Predictions of a model fitted to DFT for materials that may not exist (not first-principles results).

crystal, space group, functional, elastic tensor component C11 [GPa]
Ho2ZnGe2, P4/mbm, ML-r2SCAN meta-GGA, 129
NiIrSi, Pnma, ML-r2SCAN meta-GGA, 356
HfTa3O6, R-3, ML-r2SCAN meta-GGA, 288
Rb2SmBiO4, Cmc21, ML-r2SCAN meta-GGA, 100
Ni2NbGa, P63/mmc, ML-r2SCAN meta-GGA, 340
C14H18Br2N2Ag, P-1, ML-r2SCAN+rVV10, 16
Zr2Ta2Nb2TcMo, P312, ML-r2SCAN meta-GGA, 255
YBi2O4Cl, P4/mmm, ML-r2SCAN meta-GGA, 186
Hf3Cu2Au3, P-62m, ML-r2SCAN meta-GGA, 238
Sr2Sn3Co, Cm, ML-r2SCAN meta-GGA, 76
potassium yttrium polyphosphate (KYP4O12), R-3, ML-r2SCAN meta-GGA, 64
SrCaGe2Si2, P63/mmc, ML-r2SCAN meta-GGA, 115